Surrogate-model predictions

When C at the P position complexed with Fe at an interstitial site in zinc-blende GaP (space group F-43m) is calculated with surrogate hybrid DFT (HSE06), the complex binding energy ((C<sub>P</sub>-Fe<sub>i</sub>)′ formed from C<sub>P</sub>′ + Fe<sub>i</sub><sup>×</sup>, positive means attraction) is 0.16 eV. When Be at the Sn position complexed with H at an interstitial site in rutile SnO<sub>2</sub> is calculated with ML-estimated hybrid DFT (HSE06), the complex binding energy (E<sub>F</sub> = E<sub>v</sub> + E<sub>g</sub>/2, positive means attraction) is 1.72 eV. We ran ML-estimated DFT (r2SCAN) on S interstitial migration in YOF (space group R-3m) (rhombohedral, -2 charge state) and found that its migration barrier is 1.6 eV. We ran ML-estimated DFT (r2SCAN) on Ru interstitial migration in HfO<sub>2</sub> (space group P2<sub>1</sub>/c) (monoclinic, +1 charge state) and found that its migration barrier is 3.13 eV.